Estimates for ideal, clean interfaces

Task: estimate the estimated r²SCAN+rVV10 result for HfH2(101) on top of CoF2(110) (remark: this method failed a lab check: work of separation).
Answer: ideal work of separation 1.17 J/m²

Task: estimate the estimated r²SCAN+rVV10 result for NiAl(110) on top of Sr4P2O(101) (remark: this method failed a lab check: work of separation).
Answer: ideal work of separation 1.23 J/m²

Task: estimate the estimated r²SCAN+rVV10 result for TiSi2(021) (Cmcm) on top of Gd2BiO2(103).
Answer: ideal work of separation 1.41 J/m²

Task: estimate the estimated r²SCAN+rVV10 result for Cu3Al(001) on top of In(001).
Answer: ideal work of separation 1.94 J/m²

Q: What does estimated r²SCAN+rVV10 give for Pnma CaSnO3(010) on Pa-3 SrN2O6(100)?
A: The ideal work of separation is 0.6 J/m².

Q: What does estimated r²SCAN+rVV10 give for Cu(111) on top of Ta-terminated Ta2AlC(0001) (remark: this method has passed no lab check, and failed one on pairs that react)?
A: The ideal work of separation is 4.36 J/m².

Q: What does estimated r²SCAN+rVV10 give for TaN(10-10) (P-6m2) on top of TiAl(001)?
A: The ideal work of separation is 5.41 J/m².

Q: What does estimated r²SCAN+rVV10 give for BaAg5(11-21) on top of Nb2Se3(10-1)?
A: The ideal work of separation is 1 J/m².

Task: estimate the estimated r²SCAN+rVV10 result for P-6m2 WC(10-10) on P-3m1 CaCd2As2(10-11) (remark: this method failed a lab check: work of separation).
Answer: ideal work of separation 1.28 J/m²

Q: What does estimated r²SCAN+rVV10 give for Bi2GeTe4(0001) on top of Si(110)?
A: The ideal work of separation is 0.65 J/m².

Q: What does estimated r²SCAN+rVV10 give for Li(100) on top of PrHg(100)?
A: The ideal work of separation is 1.46 J/m².

Task: estimate the estimated r²SCAN+rVV10 result for VTc(100) on top of CuAl(11-2).
Answer: ideal work of separation 4.26 J/m²